Within ML-r²SCAN, ScGaF6 (Fm-3m, cubic) is found to have a C44 of 37 GPa.
Within ML-r²SCAN+rVV10, AgBSe2S (P-1, triclinic) is found to have a C44 of 15 GPa.
HfAuCuGa2 (P4/nmm) was studied in ML-r²SCAN, where its C44 equals 46 GPa.
Within ML-r²SCAN+rVV10, aluminum monotelluride (AlTe) (C2/m, monoclinic) is found to have a C44 of 14 GPa.
Within ML-r²SCAN, NiPd6Al (P4/mmm, tetragonal) is found to have a C44 of 79 GPa.
Within ML-r²SCAN, TmIr2Sb2 (P2, monoclinic) is found to have a C44 of 34 GPa.
Hf2Zr6C5O4 (C2/m, monoclinic) was studied in ML-r²SCAN, where its C44 equals 132 GPa.
Within ML-r²SCAN, Mg12Al3InBi2Pd (P-3m1, trigonal) is found to have a C44 of 20 GPa.
Within ML-r²SCAN, KBaBiSnO6 (F-43m, cubic) is found to have a C44 of 96 GPa.
BaAu2Ag3 (P2_1/m, monoclinic) was studied in ML-r²SCAN, where its C44 equals 22 GPa.
Within ML-r²SCAN, NbWMoCr (F-43m) is found to have a C44 of 78 GPa.
Within ML-r²SCAN, Sc2TiInC (P4/mmm) is found to have a C44 of 88 GPa.